Surrogate-model predictions

| compound | symmetry | system | method | result |
|---|---|---|---|---|
| o-HfO2 | Pca21 | substitutional yttrium on the hafnium sublattice paired with a missing hafnium atom | surrogate HSE06 | energy lowering upon pairing, Y_Hf(-1) + v_Hf(-2) → Y_Hf–v_Hf(-3) -0.05 eV |
| alpha-quartz GeO2 | P3121 | As on the O sublattice directly beside one Te atom in place of a host O atom | ML-predicted HSE06 | energy released by the reaction As_O(0) + Te_O(0) → As_O–Te_O(0) 0.92 eV |
| bixbyite In2O3 | Ia-3 | C on O's site next to Mn on In's site | ML-predicted HSE06 | defect-pair binding energy for C_O(+4) + Mn_In(0) → C_O–Mn_In(+4) 0.75 eV |
| 4H-SiC | - | vacancy left by a missing C atom directly beside a single F interstitial | ML-predicted HSE06 | binding energy (positive if they attract) (between neutral defects) 4.31 eV |
| wurtzite ZnO | P63mc | Zr at a Zn site beside Na on the Zn site | ML-estimated HSE06 | binding energy associated with Na_Zn(-1) + Zr_Zn(+2) → Na_Zn–Zr_Zn(+1) 1.06 eV |
| zircon, ZrSiO4 | - | Mn substituting for Zr and one Nb atom in place of a host Zr atom on neighbouring sites | ML-estimated HSE06 | binding energy (positive if they attract) (Mn_Zr(-1) + Nb_Zr(+1) → Mn_Zr–Nb_Zr(0)) 0.45 eV |
| HfZrO4 | Pc | Ti substituting for Zr and Mg at a site normally held by Hf side by side, an ordered alloy | estimated HSE06 | binding energy (positive if they attract) (Mg_Hf(0) + Ti_Zr(0) → Mg_Hf–Ti_Zr(0)) 0.4 eV |
| Si2N2O | Cmc21 | Al on Si's site next to La on Si's site | surrogate HSE06 | stabilization energy of the pair in Al_Si(-1) + La_Si(+1) → Al_Si–La_Si(0) 1.07 eV |